Machine-learning estimates, not calculations

Within ML-estimated HSE06, the Y_Al substitutional defect as a nearest neighbour of substitutional W on the Al site in α-Al2O3 (remark: shallow levels aren't counted) is found to have a transition level for +2/+1 relative to the VBM of 3.41 eV. The Sb-on-Al substitution with the N_i defect as its nearest neighbour in wurtzite AlN was studied in estimated HSE06 (remark: shallow levels aren't counted), where its ε(+3/+2) above the valence band maximum equals 0.55 eV.